Output of a DFT surrogate for possibly hypothetical materials.

We ran ML-r2SCAN and PBEsol+U on triclinic Cu3Mo2O9 [P-1, No. 2] and found that its ε_ion is 3.86.
When orthorhombic Na3S2Se2Ta [Cmm2, No. 35] is calculated with ML-r2SCAN and r2SCAN+rVV10, the ε_ion is 1.65.
We ran ML-r2SCAN+U and HSE06 on rhombohedral BiO3Pt [R3, No. 146] and found that its ε_ion is 19.9.
We ran ML-r2SCAN+U and HSE06 on Ba4MgCoSi4O14 [P-4] and found that its ε_ion is 5.8.
We ran ML-DFT-r2SCAN on trigonal C6FeKLaO6 [P-31c, No. 163] and found that its ε_ion is 4.7.
We ran ML-r2SCAN+U and HSE06 on Y6Si3Te12S2 [C2/c] and found that its ε_ion is 7.4.
When orthorhombic S4SnSr3Te [Cmcm, No. 63] is calculated with ML-r2SCAN and r2SCAN+rVV10, the ε_ion is 7.0.
We ran ML-r2SCAN+U and HSE06 on Ba2MgTiO5 [Ima2] and found that its ε_ion is 20.9.
When hexagonal Ba2GeO2S2 [P63, No. 173] is calculated with ML-DFT-r2SCAN, the ε_ion is 6.2.
When rhombohedral CoF6Ir [R-3, No. 148] is calculated with ML-r2SCAN+U and HSE06, the ε_ion is 2.08.
We ran ML-r2SCAN and r2SCAN+rVV10 on orthorhombic AgCsOSe2Te [Pmn21, No. 31] and found that its ε_ion is 4.24.
We ran ML-DFT-r2SCAN on K2Sr3Nb2O9 [R32] and found that its ε_ion is 10.1.